# Approximate values from a learned model for possibly hypothetical materials (not simulated directly)

At the ML-r2SCAN with HSE06 band edges level, a vacancy on the Sn sublattice (VSn) in SrSnSe<sub>3</sub> (space group Pnma) (under the most favorable growth conditions for the defect) (remark: further charges may be stable) shows a formation energy with the Fermi level at midgap of 1.55 eV.
At the ML-r2SCAN with HSE06 band edges level, an Ag interstitial (Ag<sub>i</sub>) in Ag<sub>4</sub>(S<sub>2</sub>O<sub>7</sub>)(SO<sub>4</sub>) (space group P1) (under the most favorable growth conditions for the defect) (remark: further charges may be stable) shows a formation energy with the Fermi level at midgap of 0.89 eV.
At the ML model of the study of a defect (r2SCAN, against HSE06's band edges) level, vanadium incorporated on the Nb sublattice in Li<sub>8</sub>TaNb<sub>7</sub>O<sub>24</sub> (space group R3) (remark: further charges may be stable) shows a defect formation energy E<sub>f</sub> (E<sub>F</sub> at midgap, most favorable chemical potentials) of 0.18 eV.
At the ML-r2SCAN with HSE06 band edges level, Mg incorporated on the Sr sublattice (MgSr) in SrSi<sub>7</sub>P<sub>10</sub> (space group P1) (under the most favorable growth conditions for the defect) (remark: further charges may be stable) shows a formation energy with the Fermi level at midgap of 1.04 eV.
At the ML-r2SCAN with HSE06 band edges level, S vacancy in Rb2NaNpS4 (space group P2/m) (in the growth that favours it most) (remark: further charges may be stable) shows a formation energy with the Fermi level at midgap of 0.44 eV.
At the ML model of the study of a defect (r2SCAN+rVV10, against HSE06's band edges) level, interstitial Cu in Cu2CaGeTe3Se (space group Cm) (remark: further charges may be stable) shows a defect formation energy E<sub>f</sub> (E<sub>F</sub> at midgap, most favorable chemical potentials) of 0.88 eV.
According to ML-r2SCAN with HSE06 band edges, a Bi antisite on the Sb site (BiSb) in Bi<sub>2</sub>Sb<sub>3</sub>As<sub>3</sub>O<sub>12</sub> (space group Pc) (under the most favorable growth conditions for the defect) (remark: further charges may be stable) has a formation energy with the Fermi level at midgap of 0.20 eV.
According to ML-r2SCAN with HSE06 band edges, C incorporated on the N sublattice (CN) in Li<sub>8</sub>N<sub>2</sub>Te (space group I4<sub>1</sub>md) (under the most favorable growth conditions for the defect) (remark: further charges may be stable) has a formation energy with the Fermi level at midgap of 2.01 eV.
At the ML model of the study of a defect (r2SCAN, against HSE06's band edges) level, interstitial Br in Sr2GeO4 (space group Pna21) (remark: further charges may be stable) shows a defect formation energy E<sub>f</sub> (E<sub>F</sub> at midgap, most favorable chemical potentials) of 3.29 eV.
At the ML model of the study of a defect (r2SCAN, against HSE06's band edges) level, a Pd interstitial defect (Pd<sub>i</sub>) in Sc<sub>2</sub>WO<sub>6</sub> (space group Pbcn) (remark: further charges may be stable) shows a defect formation energy E<sub>f</sub> (E<sub>F</sub> at midgap, most favorable chemical potentials) of 2.13 eV.
At the ML model of the study of a defect (r2SCAN+rVV10, against HSE06's band edges, with one trapped carrier's self-interaction removed) level, Tl incorporated on the Cd sublattice (TlCd) in MgCd<sub>3</sub>S<sub>4</sub> (space group P-43m) (remark: further charges may be stable) shows a defect formation energy E<sub>f</sub> (E<sub>F</sub> at midgap, most favorable chemical potentials) of 0.19 eV.
At the ML model of the study of a defect (r2SCAN+rVV10, against HSE06's band edges) level, Sb on S's site in WSO (space group P42/m) (remark: further charges may be stable) shows a defect formation energy E<sub>f</sub> (E<sub>F</sub> at midgap, most favorable chemical potentials) of 1.64 eV.